Estimates, from a fitted model

For each compound: ML-estimated fundamental gap [eV]; ML-estimated Young's modulus [GPa]; ML-estimated shear modulus [GPa]
Sn$_{3}$Sr$_{5}$S$_{12}$ is 2.34 51 19.9
CrTa$_{3}$Eu$_{3}$S$_{3}$N$_{7}$ is 1.07 201 81
IrSn$_{0.59}$Se$_{1.41}$ (space group Pa$\bar{3}$) is 0.92 193 78
Sr$_{0.47}$Ba$_{1.53}$CoO$_{2}$Cu$_{2}$S$_{2}$ is 1.82 96 37.1
AsClCu$_{6}$S$_{5}$ is 1.55 67 25.9
Rb2Mo3Se3S16 is 1.70 24.7 9.8
VZnNaO$_{4}$ is 3.05 75 28.7
CrS$_{9}$SbY$_{4}$ is 1.27 86 33.8
NdTb$_{3}$S$_{6}$ (space group Cmc2$_{1}$) is 2.34 92 36.6
Ba$_{2}$GeTe$_{3.26}$S$_{0.74}$ is 1.18 31.2 12.3
Ge0.8Si0.2S2 is 3.37 39.3 15.9
B$_{2}$O$_{2.76}$F$_{0.24}$ is 7.47 99 41.9
BiSb$_{0.92}$As$_{0.08}$TeSe$_{2}$ is 0.26 49.0 19.1
Na$_{0.3}$Li$_{2.7}$Fe$_{2}$As$_{3}$O$_{12}$ is 2.36 114 45.2
Cu$_{1.95}$Hg$_{0.2}$Zn$_{0.9}$Sn$_{0.96}$Se$_{4}$ is 0.86 64 24.3
As$_{1.5}$Sb$_{0.5}$Te$_{3}$ is 0.55 47.2 18.7
Li$_{0.6}$Zn$_{0.4}$Ge$_{1.5}$Ga$_{0.5}$N$_{3}$ is 3.44 221 90
LaAsSe$_{2}$S$_{2}$ is 1.98 43.2 17.0
ScFe$_{0.52}$Cr$_{0.48}$O$_{3}$ is 1.90 231 88
Cd$_{0.6}$Zn$_{0.5}$O$_{0.4}$Se$_{0.5}$ is 1.63 66 24.8
Sn$_{8}$Mn$_{13}$As$_{22}$Si$_{6}$ is 0.64 78 31.4
Ge2As2S5 (space group C2/c) is 2.25 28.6 11.7
CdBeS$_{0.06}$Te$_{1.94}$ is 2.43 59 22.6
Ga$_{3}$In$_{4}$Cs$_{3}$P$_{8}$ is 1.59 54 21.4